Machine-learning estimates, not calculations

CdP$_{2}$(110) (Pna2$_{1}$)/LaNbO$_{4}$(010) (C2/c) was studied in surrogate r2SCAN+rVV10, where its work of separation equals 0.62 J/m².
Within surrogate r2SCAN+rVV10, Be(0001) (P6$_{3}$/mmc)/YbHg(100) (Pm-3m) is found to have a work of separation of 2.58 J/m².
CoSi(100) (P2$_{1}$3)/HfRu(100) (Pm-3m) was studied in surrogate r2SCAN+rVV10, where its work of separation equals 4.57 J/m².
Within surrogate r2SCAN+rVV10, Os(0001) in contact with MgB$_{2}$(10−11) (aluminium diboride type) (remark: this method has passed no lab check, and failed one on pairs that react) is found to have a work of separation of 3.83 J/m².
ScGe(010) (Cmcm)/Sr$_{2}$SnS$_{4}$(010) (Ama2) was studied in surrogate r2SCAN+rVV10 (remark: this method failed a lab check: work of separation), where its work of separation equals 0.94 J/m².
Zr$_{3}$O(11-23) (R-3c)/LaMg(110) (Pm-3m) was studied in surrogate r2SCAN+rVV10, where its work of separation equals 2.25 J/m².
Fm-3m LaTe(100) on Pm-3m NbO(100) was studied in surrogate r2SCAN+rVV10, where its work of separation equals 1.47 J/m².
Within surrogate r2SCAN+rVV10, CdCN$_{2}$(01-12) (R-3m)/BN(0001) (P6$_{3}$/mmc) is found to have a work of separation of 0.38 J/m².
ScNiBi(100) (F-43m)/SrTiO$_{3}$(100) (Pm-3m) was studied in surrogate r2SCAN+rVV10, where its work of separation equals 1.63 J/m².
Pm-3m MgAu(110) on P6422 TaSi2(10-11) was studied in surrogate r2SCAN+rVV10, where its work of separation equals 2.09 J/m².
P6/mmm YSi2(10-11) on P63mc AlN(11-20) was studied in surrogate r2SCAN+rVV10 (remark: this method failed a lab check: work of separation), where its work of separation equals 1.47 J/m².
Within surrogate r2SCAN+rVV10, Hf(0001) on Sb2O3(100) (valentinite structure) (remark: this method failed a lab check: a work of adhesion's change between two substrates) is found to have a work of separation of 1.25 J/m².
P63/mmc SrIn2P2(0001) on R-3m CuCrO2(1-102) was studied in surrogate r2SCAN+rVV10, where its work of separation equals 1.12 J/m².
Mg(0001) in contact with O-ended PtCoO$_{2}$(01−11) (delafossite type) was studied in surrogate r2SCAN+rVV10 (remark: this method has passed no lab check, and failed one on pairs that react), where its work of separation equals 3.18 J/m².
MoSi$_{2}$(001) (I4/mmm)/TiTc(111) (Pm-3m) was studied in surrogate r2SCAN+rVV10, where its work of separation equals 5.31 J/m².
Within surrogate r2SCAN+rVV10, CuAu$_{3}$(110) (Pm-3m)/TiPtGe(100) (F-43m) (remark: this method failed a lab check: work of separation) is found to have a work of separation of 2.97 J/m².